Q: What does ML-r²SCAN give for Mg2Sn2Pd5 [I4/m]?
A: The transverse speed of sound is 1.88 km/s.

Task: estimate the ML-r²SCAN+rVV10 result for MnSi2Te4 [R-3m].
Answer: transverse speed of sound 1.96 km/s

Q: What does ML-r²SCAN give for WLaSi2 [P63/mmc]?
A: The transverse speed of sound is 3.02 km/s.

Task: estimate the ML-r²SCAN result for SrLaPt2As2 [P-3m1].
Answer: transverse speed of sound 2.12 km/s

Task: estimate the ML-r²SCAN+U result for InRuO4Cl [P4/nmm].
Answer: transverse speed of sound 2.08 km/s

Task: estimate the ML-r²SCAN result for SiCuSn2 [Pmc21].
Answer: transverse speed of sound 2.28 km/s

Task: estimate the ML-r²SCAN+U result for Mg4SnO5 [P3m1].
Answer: transverse speed of sound 3.44 km/s

Task: estimate the ML-r²SCAN result for SrLiTe2CO3 [P-1].
Answer: transverse speed of sound 1.93 km/s